Estimated by a model fitted to DFT

compound	case	functional	remark	thermodynamic +1/0 level above the valence band [eV]
monoclinic HfO2	C_O-Fe_Hf complex	ML-estimated HSE06	shallow levels aren't counted	3.37